Approximate values from a learned model for possibly hypothetical materials (not first-principles results).

[ML-r2SCAN] Sc4RhAu3 (Pmmm): reflectance (633 nm) = 50.0 %
[ML-r2SCAN] P₂ScTi₂Zr (#107): reflectance (633 nm) = 53.9 %
[ML-r2SCAN] Ru2CrGe (Fm-3m): reflectance (633 nm) = 59.5 %
[ML-r2SCAN] AlAu₂Ca₄Pt (#212): reflectance (633 nm) = 59.9 %
[ML-r2SCAN] La₄₀Ni₁₉Po₃Se₃ (#8): reflectance (633 nm) = 53.4 %
[ML-r2SCAN] Co₈Ho₃N₈Nd (#44): reflectance (633 nm) = 47.0 %
[ML-r2SCAN] Sr5Sc10Nb2In3Si5 (P3m1): reflectance (633 nm) = 49.2 %
[ML-r2SCAN] Ga₆LaSiSn₃ (#187): reflectance (633 nm) = 76.1 %
[ML-r2SCAN] La2PtAg (P4/mmm): reflectance (633 nm) = 47.1 %
[ML-r2SCAN] Al₂Co₇Ga₆SiSn (#99): reflectance (633 nm) = 47.6 %
[ML-r2SCAN] Nd₂Ni₇P₄ (#31): reflectance (633 nm) = 49.8 %
[ML-r2SCAN] Cu₂La₂Pt₆Rh₇ (#157): reflectance (633 nm) = 66.5 %
[ML-r2SCAN] As₂MgNiRu (#119): reflectance (633 nm) = 51.8 %
[ML-r2SCAN] Ga₂OSr₆ (#225): reflectance (633 nm) = 48.1 %
[ML-r2SCAN] IrNi₅Ti₂ (#38): reflectance (633 nm) = 64.0 %
[ML-r2SCAN] Hf3Zn2Co10Sn (I41/amd): reflectance (633 nm) = 57.9 %
[ML-r2SCAN] AuSr₆Zn₅ (#65): reflectance (633 nm) = 56.5 %
[ML-r2SCAN] MoZn₇ (#187): reflectance (633 nm) = 55.3 %
[ML-r2SCAN] HfRhIrAl (I-4m2): reflectance (633 nm) = 51.9 %
[ML-r2SCAN] AgScSnY (#176): reflectance (633 nm) = 49.2 %
[ML-r2SCAN] BiRhSn (#216): reflectance (633 nm) = 56.3 %
[ML-r2SCAN] ordered Ag₂Ga₀.₅In₀.₅ (#74): reflectance (633 nm) = 74.7 %
[ML-r2SCAN] Fe₂GaPb₃ (#42): reflectance (633 nm) = 64.2 %
[ML-r2SCAN] AuIn₃Si₂Zr₃ (#189): reflectance (633 nm) = 53.1 %